Surrogate-model predictions

| formula | theory | remark | work of separation [J m-2] |
|---|---|---|---|
| Imm2 Cu₂SnTe₃(101) on P6₃/mmc CuS(0001) | ML-r2SCAN+rVV10 | - | 0.8 |
| P6₃/mmc Ti₂AlN(0001) on Pnnm NiSb₂(010) | ML-r2SCAN+rVV10 | - | 2.99 |
| Cmce Ba2PdF6(100) on Pnnm In4Te3(010) | ML-r2SCAN+rVV10 | - | 0.45 |
| Pm-3m PdCu₃(110) on P2/c ScNbO₄(010) | ML-r2SCAN+rVV10 | this method failed a lab check: work of separation | 1.08 |
| Pbcn Mo₂C(111) on Fm-3m Rh(111) | ML-r2SCAN+rVV10 | - | 4.49 |
| Fm-3m Al(100) on F-43m CdSe(110) | ML-r2SCAN+rVV10 | this method failed a lab check: work of separation | 0.63 |
| Re(0001) on top of Li-terminated LiAlO₂(101) | ML-r2SCAN+rVV10 | this method failed a lab check: a work of adhesion's change between two substrates | 0.75 |
| Fm-3m Al(110) on P-3m1 Co2AlSi2(01-11) | ML-r2SCAN+rVV10 | - | 2.46 |
| P6/mmm ScB2(10-11) on Fm-3m PtIn2(111) | ML-r2SCAN+rVV10 | - | 1.77 |
| Pmmn Cu₃Al(001) on I4/mcm TiSb₂(101) | ML-r2SCAN+rVV10 | - | 1.96 |
| C2/m NiPS₃(001) on P-3m1 Ba₅Nb₄O₁₅(0001) | ML-r2SCAN+rVV10 | - | 0.46 |
| Pm-3m LaPb₃(110) on R-3m RbDyO₂(10-14) | ML-r2SCAN+rVV10 | this method failed a lab check: work of separation | 0.86 |